# Output of a DFT surrogate for known or invented materials (not first-principles results)

Formula; Symmetry; Functional; Density [g/cm^3]
K2MgBr4; Cmmm; ML-r²SCAN+rVV10; 3.02